Machine-learning estimates (not simulated directly).

At the ML-r²SCAN+rVV10 level, Zn$_{24}$In$_{8}$BAs$_{31}$ [No. 215] shows an incompressibility of 68 GPa.